Surrogate-model predictions

Within estimated r2SCAN+rVV10, orthorhombic IrGe(011) grown on orthorhombic Cu3Sn(100) is found to have a separation work of 2.36 J/m2.